Machine-learning estimates, not calculations

- LuIr2 (100)/trigonal GeO2 (10-11) stack: surrogate r2SCAN+rVV10 (remark: this method failed a lab check: work of separation) work of separation 2.9 J/m²